Estimates for ideal, clean interfaces

Crystal	Method	Remark	Work of separation [J/m²]
film of La (111) on baddeleyite-type HfO₂ (111)	ML-estimated r2SCAN+rVV10	this method failed a lab check: a work of adhesion's change between two substrates	1.67
P63/mmc V2GaC(0001) on R-3m Sr2NBr(0001)	ML-estimated r2SCAN+rVV10	this method failed a lab check: work of separation	0.89
Mg₂GeO₄ (110) [Fd-3m]/HgCdTe₂ (100) [P-4m2] [zincblende (110)]	ML-estimated r2SCAN+rVV10	-	0.56
Pt₂Si₃ (10-10) [P6₃/mmc]/PdAs₂ (100) [Pa-3]	ML-estimated r2SCAN+rVV10	-	1.61
Fm-3m Pt(111) on Pm-3m ErMg(100)	ML-estimated r2SCAN+rVV10	-	4.98
film of Cd (0001) on IrSi (011)	ML-estimated r2SCAN+rVV10	this method has passed no lab check, and failed one on pairs that react	1.71
P21/c MoO2(10-1) on Fm-3m Al(100)	ML-estimated r2SCAN+rVV10	-	2.85
Mo₂N (100) [I4₁/amd]/Na₂PtO₂ (001) [Immm]	ML-estimated r2SCAN+rVV10	this method failed a lab check: work of separation	0.78
FeNi₃ (110) [Pm-3m]/CuInS₂ (101) [I-42d]	ML-estimated r2SCAN+rVV10	this method failed a lab check: work of separation	2.52
Ir₂P (100) [Fm-3m]/Cu₂CdGeSe₄ (001) [I-42m]	ML-estimated r2SCAN+rVV10	this method failed a lab check: work of separation	2.06
HfRu (100) [Pm-3m]/InGaP₂ (112) [P-4m2] [zincblende (110)]	ML-estimated r2SCAN+rVV10	this method failed a lab check: work of separation	3.54
film of Ni (111) on SrO (001)	ML-estimated r2SCAN+rVV10	this method failed a lab check: a work of adhesion's change between two substrates	1.13